Neural-network predictions for real and hypothetical materials (not calculations)

## rhombohedral V15AlSc15ZrS8N8 [R3m, No. 160]
ML-r²SCAN results
bulk modulus: 146 GPa

## triclinic PH12C16N3O4 [P-1, No. 2]
ML-r2SCAN+rVV10 results
formation energy: -0.2 eV per atom

## orthorhombic Ge7H8O5 [Ama2, No. 40]
ML-HSE results
predicted band gap: 3.8 eV

## tetragonal rubidium nickel hydride (Rb3NiH5) [P4/mbm, No. 127]
ML-r²SCAN results
mean electron effective mass: 1.4 electron masses

## junction between In0.5Ga0.5As0.3125P0.6875 and Al0.0625Ga0.9375As0.5Sb0.5 grown on In0.875Al0.125As(001)
ML-HSE06 + SOC results
remark: this method failed a lab check
hole barrier from the first layer into the second: -0.4 eV

## CaS2 [I4/mcm]
ML-HSE results
predicted band gap: 2.1 eV

## a-Se0.85Ga0.08Ge0.07
an ML model of a learned potential results
density: 4.2 g/cm³

## Zr0.6Nd0.4O1.8 on top of InP
ML-r2SCAN with hybrid band edges results
remark: a learned potential made the glass; this method failed a lab check; 4f levels left out
electron barrier: 2.3 eV

## monoclinic calcium indium fluoride (CaInF4) [C2/m, No. 12]
ML-r2SCAN+U results
mean electron effective mass: 0.9 electron masses

## amorphous germanium aluminum tungsten oxynitride (Ge0.71Al0.18W0.11O1.597N0.282)
ML-r2SCAN with HSE06's shift results
remark: a learned potential made the glass; this method failed a lab check
predicted Tauc gap: 4.0 eV

## monoclinic CuS2O5 [C2/c, No. 15]
ML-r²SCAN results
mean electron effective mass: 10 electron masses

## Ti2AlN(0001)/NbFeSb(110), lattice match 2
ML-r2SCAN+rVV10 with HSE06 band edges results
remark: this method failed a lab check
electron barrier: 0.4 eV